Surrogate-model predictions

estimated HSE06 predicts that Li on Be's site next to Si on Be's site in wurtzite BeO [P63mc] has a binding energy Eb for neutral defects (> 0 is attractive) of 5.69 eV.

estimated HSE06 gives the selenium-arsenic pair (Se_N–As_N) in gallium(III) nitride a binding energy Eb for As_N⁰ + Se_N⁺¹ → (As_N–Se_N)⁺¹ (> 0 is attractive) of 0 eV.

surrogate HSE06 gives the lithium-zirconium pair (Liᵢ–Zr_Ga) in monoclinic gallia a binding energy Eb for Zr_Ga⁺¹ + Liᵢ⁺¹ → (Zr_Ga–Liᵢ)⁺² (> 0 is attractive) of -0.39 eV.

ML-estimated HSE06 gives the tellurium-lithium pair (Te_O–Li_Sc) in bixbyite scandium(III) oxide a binding energy Eb for Li_Sc⁰ + Te_O⁺⁴ → (Li_Sc–Te_O)⁺⁴ (> 0 is attractive) of 4.08 eV.